formula, symmetry, theory, remark, result
Mg8ZrGe7N16, P1, ML-r2SCAN meta-GGA, -, static dielectric constant 9.3
Hf3Tl on amorphous HfO2, -, ML-r2SCAN meta-GGA, a learned potential made the glass; this method failed a lab check, effective work function 3.51 eV